* Cd4Te2SeO [I-4]: ML-HSE06+D3 formation energy -0.6 eV per atom
* Hg12Ga(111) surface [Im-3]: ML-DFT-r2SCAN work function 4.1 eV
* lead(111) on a lanthanum aluminate (11−20) substrate: ML-r2SCAN+rVV10 with HSE06 band edges electron barrier 1.4 eV
* AgCdAlTe3 [C2221]: ML-GW (G0W0 from r2SCAN) estimated band gap 2.0 eV
* Li8O8ReMo9Si54 [P31m]: ML-DFT-HSE06 estimated band gap 0.2 eV
* In0.375Al0.375Ga0.25As0.625P0.375/In0.875Al0.125P on InP(110): ML-HSE06+SOC (remark: this method failed a lab check) hole barrier from the first layer into the second 0.3 eV
* La3Co4Zn [Im-3m]: ML-DFT-r2SCAN estimated band gap 0.0 eV
* β-AlIn0.25Ga0.75O3/β-AlGaO3, strained to β-Al0.5Ga1.5O3 (001): an ML model of a dielectric-dependent hybrid+SOC (remark: this method failed a lab check) hole barrier from the first layer into the second 0.0 eV
* calcium bromide (CaBr2) [Pbca], (211) surface: ML-DFT-r2SCAN ionization energy 7.1 eV
* SbV4Te3 [I4/mmm]: ML-r2SCAN+rVV10 plasma frequency 1.7 eV
* ZnPdInO4 [C2/c]: ML-DFT-r2SCAN (remark: without LO-TO splitting) highest zone-center phonon 612 cm⁻¹
* Fr2RbAcCl6 [P-1]: ML-DFT-HSE06 estimated band gap 6.1 eV
* Sr2Rh3Sb [P63/mmc]: ML-DFT-PBEsol phonon-limited resistivity at 300 K 47 μΩ cm
* Ta5Nb4Al [C2/m]: ML-DFT-r2SCAN bulk modulus 182 GPa
* K2MoO3(SO4) [Cc], (13-3) surface, from the bulk band edges: ML-DFT-HSE06 ionization energy 7.8 eV
* La3FeAlS7 [P63], Fe migration by the vacancy mechanism, charge: 2, path: the easiest: ML-r2SCAN on a learned potential's paths migration barrier 0.7 eV
* Cd2HfSiP4 [I-4]: ML-r2SCAN+rVV10 bulk modulus 79 GPa
* Zn3GaAlO6 [R3m]: ML-DFT-HSE06 formation energy -2.0 eV per atom
* NaInSe2 [R-3m], sodium vacancy (V_Na): ML-r2SCAN with HSE06 band edges (remark: further charges may be stable) transition level above valence band (0/-1) 0.3 eV
* C26H24CoN2O12 [P-1], hydrogen-on-oxygen antisite (H_O), growth conditions giving the lowest defect formation energy: ML-r2SCAN+rVV10 with HSE06 band edges (remark: further charges may be stable) formation energy with Fermi level in mid gap 1.6 eV
* monolayer MoSe2 on Cd(0001): ML-r2SCAN+rVV10 unrelaxed work of separation 0.5 J/m²
* MoNi4/cadmium sulfide (0001) metal-semiconductor junction: ML-DFT-r2SCAN interface energy 0.9 J/m²
* Ni3Bi9Ir7Pt6 [C2/m]: ML-DFT-r2SCAN phonon-limited resistivity at 300 K 56 μΩ cm
* amorphous Si54Y29Al17 oxynitride with 50% N: ML-r2SCAN+rVV10 (remark: a learned potential made the glass) formation energy -2.3 eV/atom